Neural-network predictions for possibly hypothetical materials (not simulated directly)

We ran ML-r2SCAN with hybrid band edges on the Sc0.7Nb0.3O1.8/4H-SiC interface (remark: a learned potential made the glass; this method failed a lab check) and found that its electron barrier is 0.0 eV.
When amorphous Nb0.9Ti0.1O2.45 on Si is calculated with ML-r2SCAN with hybrid band edges (remark: a learned potential made the glass; this method failed a lab check), the electron barrier is 0.2 eV.
When the Y0.6In0.4O1.09N0.27/4H-SiC interface is calculated with ML-r2SCAN with hybrid band edges (remark: a learned potential made the glass; this method failed a lab check), the electron barrier is -1.4 eV.
We ran ML-r2SCAN with hybrid band edges on the Ga0.6Zr0.4O1.7/Ge interface (remark: a learned potential made the glass; this method failed a lab check) and found that its electron barrier is 1.5 eV.
We ran ML-r2SCAN with hybrid band edges on the Ta0.8Hf0.2O2.4/GaN interface (remark: a learned potential made the glass; this method failed a lab check) and found that its electron barrier is 1.4 eV.
We ran ML-r2SCAN with hybrid band edges on the Hf2Nd2O7/Si interface (remark: a learned potential made the glass; this method failed a lab check; 4f levels left out) and found that its electron barrier is 1.7 eV.
When amorphous La2Si2O7 on 4H-SiC is calculated with ML-r2SCAN with hybrid band edges (remark: a learned potential made the glass; this method failed a lab check), the electron barrier is 1.8 eV.
We ran ML-r2SCAN with hybrid band edges on the Al0.6Si0.4O1.7/MoSe2 monolayer interface (remark: a learned potential made the glass; this method failed a lab check) and found that its electron barrier is 2.0 eV.
We ran ML-r2SCAN with hybrid band edges on the Al0.8Nd0.2O1.5/GaN interface (remark: a learned potential made the glass; this method failed a lab check; 4f levels left out) and found that its electron barrier is 2.3 eV.
When the Al0.8Si0.2O0.64N0.64/4H-SiC interface is calculated with ML-r2SCAN with hybrid band edges (remark: a learned potential made the glass; this method failed a lab check), the electron barrier is 0.8 eV.
When amorphous Dy2O3 on Si is calculated with ML-r2SCAN with hybrid band edges (remark: a learned potential made the glass; this method failed a lab check; 4f levels left out), the electron barrier is 1.5 eV.
We ran ML-r2SCAN with hybrid band edges on the Nb0.5Y0.5O1.71N0.19/InP interface (remark: a learned potential made the glass; this method failed a lab check) and found that its electron barrier is 1.6 eV.